Properties predicted by machine learning for possibly hypothetical materials (not first-principles results)

compound & symmetry & case & method & result \\
\hline
Pd$_{8}$SnAs$_{2}$ & #12 & - & ML-r²SCAN & spectral reflectance R(λ) at 450 nm 49.8 % \\
CaCrF$_{4}$ & #14 & for T = 300 K & ML-r²SCAN+U & c-axis lattice thermal conductivity 2.62 W/mK \\
La$_{2}$RhGa$_{3}$ & #191 & - & ML-r²SCAN+rVV10 & DOS at the Fermi level 0.66 per eV per atom \\
Ca$_{4}$Ag$_{5}$Cu & #123 & - & ML-r²SCAN & longitudinal sound velocity 3.57 km/s \\
BiGaSe & #62 & - & ML-HSE06 & estimated direct gap E$_{g}$,dir with spin-orbit coupling included 0.77 eV \\
Sr2Pd3CuSn4 & P-4m2 & - & ML-r²SCAN & spectral reflectance R(λ) at 650 nm 70.2 % \\
Zn$_{2}$Y$_{2}$S$_{5}$ & #62 & - & ML-r²SCAN+rVV10 & Young's modulus E 84 GPa \\
Sc6SiAs2 & P-62m & - & ML-r²SCAN & ratio of absorption cross-section to particle volume for a small sphere suspended in water at wavelengths of 700 to 1350 nm 5.33 μm²/μm³ \\